Surrogate-model predictions

Within ML-estimated r2SCAN+rVV10, NdCd(111) [Pm3̄m] deposited on HfO₂(111) [Fm3̄m] (remark: this method failed a lab check: work of separation) is found to have a work of separation of 1.27 J/m². Within ML-estimated r2SCAN+rVV10, P63/mmc La(0001) on I4/mcm CuAl2(110) is found to have a work of separation of 2.56 J/m².